Machine-learning estimates, not calculations

With surrogate r²SCAN+rVV10, we obtain for P-6m2 ZrTe(11-20) on Pn-3m SiC2N4(110) (remark: this method failed a lab check: work of separation) an ideal work of separation (W_sep) of 0.88 J/m². Calculations on a Ba(110)/NiSi(111) (MnP structure) stack with surrogate r²SCAN+rVV10 (remark: this method has passed no lab check, and failed one on pairs that react) yield a separation work of 2.11 J/m². Calculations on Cmcm TaB(111) on Cmcm SrSn(010) with surrogate r²SCAN+rVV10 yield an ideal work of separation (W_sep) of 1.45 J/m². With surrogate r²SCAN+rVV10, we obtain for Im-3m Mo(110) on C2/m In2Ge2O7(010) (remark: this method failed a lab check: work of separation) an ideal work of separation (W_sep) of 2.33 J/m². Calculations on Pm-3m TiTc(110) on Pnma ZrPtGe(001) with surrogate r²SCAN+rVV10 yield an ideal work of separation (W_sep) of 4.15 J/m². Calculations on Im-3m Ta(111) on P-3m1 CaZn2P2(0001) with surrogate r²SCAN+rVV10 (remark: this method failed a lab check: work of separation) yield an ideal work of separation (W_sep) of 3.09 J/m². With surrogate r²SCAN+rVV10, we obtain for YH2(110) on RuO2(110) an ideal work of separation (W_sep) of 3.86 J/m². Calculations on Nb5Si3(101) on Hf3Ge2(110) with surrogate r²SCAN+rVV10 yield an ideal work of separation (W_sep) of 4.3 J/m². Calculations on P63/mmc V2AlC(10-10) on R3m ZrCl2(0001) with surrogate r²SCAN+rVV10 (remark: this method failed a lab check: work of separation) yield an ideal work of separation (W_sep) of 0.16 J/m². Calculations on P-6m2 TaN(10-10) on R-3m LiCoO2(10-14) with surrogate r²SCAN+rVV10 (remark: this method failed a lab check: work of separation) yield an ideal work of separation (W_sep) of 2.62 J/m². With surrogate r²SCAN+rVV10, we obtain for FeAl6(111) on NbSi2(10-10) an ideal work of separation (W_sep) of 2.91 J/m². With surrogate r²SCAN+rVV10, we obtain for I41/amd YSi2(103) on P-62m TaN(11-20) an ideal work of separation (W_sep) of 1.94 J/m². Calculations on TiSi2(001) [Cmcm] on SrCN2(11-20) with surrogate r²SCAN+rVV10 (remark: this method failed a lab check: work of separation) yield an ideal work of separation (W_sep) of 0.9 J/m². Calculations on Ti5Se4(100) on CuInS2(101) with surrogate r²SCAN+rVV10 (remark: this method failed a lab check: work of separation) yield an ideal work of separation (W_sep) of 0.57 J/m². Calculations on ZrSi(001) on LaSb5O12(10-14) with surrogate r²SCAN+rVV10 (remark: this method failed a lab check: work of separation) yield an ideal work of separation (W_sep) of 2.52 J/m². With surrogate r²SCAN+rVV10, we obtain for ScPtSb(110) on PdS(101) an ideal work of separation (W_sep) of 2.25 J/m². With surrogate r²SCAN+rVV10, we obtain for Ag(111) on Ti-ended Ti2SnC(0001) (211 MAX structure) (remark: this method has passed no lab check, and failed one on pairs that react) a separation work of 3.26 J/m². Calculations on LaS(100) on LaMg(110) with surrogate r²SCAN+rVV10 yield an ideal work of separation (W_sep) of 0.97 J/m². Calculations on LaTaO4(100) on ScF3(110) with surrogate r²SCAN+rVV10 yield an ideal work of separation (W_sep) of 1 J/m². Calculations on TaRu(101) on YNiSb(100) with surrogate r²SCAN+rVV10 (remark: this method failed a lab check: work of separation) yield an ideal work of separation (W_sep) of 2.89 J/m². With surrogate r²SCAN+rVV10, we obtain for VH2(111) on InSe(0001) [P63/mmc] (remark: this method failed a lab check: work of separation) an ideal work of separation (W_sep) of 0.32 J/m². With surrogate r²SCAN+rVV10, we obtain for K2Te(110) on Sr3SiO(100) an ideal work of separation (W_sep) of 0.43 J/m². With surrogate r²SCAN+rVV10, we obtain for W5Si3(101) on hexagonal Co(10-11) an ideal work of separation (W_sep) of 4.69 J/m². Calculations on TlAlF4(001) on LaN(100) with surrogate r²SCAN+rVV10 yield an ideal work of separation (W_sep) of 0.55 J/m².